Estimates, from a fitted model

Columns: ML-estimated band gap E_g [electron-volts]; ML-estimated enthalpy of formation ΔH_f [eV/atom]
Bi2CuIrO6: 0.85, -1.08
ReTeSe: 0.80, -0.33
Ca5Pb2MoO12: 2.93, -2.46
RbNaZnS2: 3.52, -1.27
Sb32Ir6S21: 0.73, -0.37
Sr0.8Cd0.2FBiS2: 1.14, -1.72
BaV2Ni2.8Cu0.2H2O10 (R-3m): 2.08, -1.98
Ga2Cu2SeI3: 2.22, -0.51